Surrogate-model predictions

## trigonal SrMg$_{2}$N$_{2}$(0001)/hexagonal Sc$_{2}$O$_{2}$S(0001) junction
ML-predicted r2SCAN+rVV10 results
work of separation: 1.75 J m-2

## cubic ThN(111)/hexagonal Mg(10$\bar{1}$0) junction
ML-predicted r2SCAN+rVV10 results
work of separation: 1.81 J m-2

## P21/c Ba2Bi2O5(100) on I41/amd CaCrO4(100)
ML-predicted r2SCAN+rVV10 results
work of separation: 0.64 J m-2

## tetragonal RuO$_{2}$(110)/cubic CsAu(110) junction
ML-predicted r2SCAN+rVV10 results
remark: this method failed a lab check: work of separation
work of separation: 0.92 J m-2

## cubic YB$_{6}$(110)/cubic LiAlSi(100) junction
ML-predicted r2SCAN+rVV10 results
remark: this method failed a lab check: work of separation
work of separation: 2.3 J m-2

## cubic ZrRu(110)/tetragonal CuInSe$_{2}$(110) junction
ML-predicted r2SCAN+rVV10 results
remark: this method failed a lab check: work of separation
work of separation: 2.35 J m-2

## Pm-3m ZrIr3(100) on P312 SrGeTeO6(11-20)
ML-predicted r2SCAN+rVV10 results
remark: this method failed a lab check: work of separation
work of separation: 2.84 J m-2

## Pnma Ni2Ge(100) on P42/mnm TaO2(110)
ML-predicted r2SCAN+rVV10 results
work of separation: 1.55 J m-2

## orthorhombic PdGe(101)/hexagonal ZrNi$_{3}$(0001) junction
ML-predicted r2SCAN+rVV10 results
work of separation: 3.41 J m-2

## InBi(001)/BaSnF₆(011̄2) stack
ML-predicted r2SCAN+rVV10 results
remark: this method failed a lab check: work of separation
work of separation: 0.35 J m-2

## I4/m Nb5Te4(110) on Cmcm LaRh(001)
ML-predicted r2SCAN+rVV10 results
work of separation: 1.33 J m-2

## cubic Pd(100)/cubic YNiBi(110) junction
ML-predicted r2SCAN+rVV10 results
remark: this method failed a lab check: work of separation
work of separation: 3.21 J m-2

## tetragonal HfSiO$_{4}$(110)/cubic KCl(100) junction
ML-predicted r2SCAN+rVV10 results
work of separation: 0.29 J m-2

## rhombohedral BaGeF$_{6}$(01$\bar{1}$2)/tetragonal Sr$_{4}$As$_{2}$O(001) junction
ML-predicted r2SCAN+rVV10 results
work of separation: 0.73 J m-2

## orthorhombic Co$_{2}$Si(100)/orthorhombic DyCl$_{3}$(021) junction
ML-predicted r2SCAN+rVV10 results
remark: this method failed a lab check: work of separation
work of separation: 1.03 J m-2

## P63/mmc Pt2Si3(10-10) on P63/mcm Sc5Ge3(10-10)
ML-predicted r2SCAN+rVV10 results
work of separation: 3.03 J m-2

## cubic ZnRh$_{2}$O$_{4}$(110)/cubic RbAu(110) junction
ML-predicted r2SCAN+rVV10 results
work of separation: 1.73 J m-2

## tetragonal CoSn$_{2}$(110)/orthorhombic PbCl$_{2}$(001) junction
ML-predicted r2SCAN+rVV10 results
remark: this method failed a lab check: work of separation
work of separation: 0.39 J m-2

## cubic La(100)/SiO$_{2}$(100) (I$\bar{4}$2d) junction
ML-predicted r2SCAN+rVV10 results
remark: this method failed a lab check: work of separation
work of separation: 2.87 J m-2

## Pm-3m TiRu(100) on Fm-3m NaF(100)
ML-predicted r2SCAN+rVV10 results
remark: this method failed a lab check: work of separation
work of separation: 1.33 J m-2

## Pm-3m MgAg(110) on Pm-3m NiAl(110)
ML-predicted r2SCAN+rVV10 results
work of separation: 2.45 J m-2

## rhombohedral CrGeTe$_{3}$(0001)/rhombohedral NaHoS$_{2}$(0001) junction
ML-predicted r2SCAN+rVV10 results
work of separation: 0.26 J m-2

## cubic Al(111)/orthorhombic Sr$_{2}$SnS$_{4}$(010) junction
ML-predicted r2SCAN+rVV10 results
remark: this method failed a lab check: work of separation
work of separation: 0.54 J m-2

## cubic ThRh$_{3}$(110)/trigonal Ge$_{3}$N$_{4}$(10$\bar{1}$0) junction
ML-predicted r2SCAN+rVV10 results
remark: this method failed a lab check: work of separation
work of separation: 3.51 J m-2